Neural-network predictions.

[ML-DD-RSH-CAM with spin-orbit coupling] KGdMo2O8 (potassium gadolinium double molybdate) (Pbcn): estimated electronic band gap = 7.10 eV
[ML-r2SCAN+D3] amorphous Si23Sb6Te50Se21 (remark: a learned potential made the glass): ΔE_f = -0.09 eV per atom
[ML-r2SCAN and r2SCAN+rVV10] C4H5LiO2 (C2/c): high-frequency dielectric constant ε_∞ = 2.56
[ML-DFT (r2SCAN)] Y2ZnS4 (Fd-3m), (110) surface: ionisation energy = 5.60 eV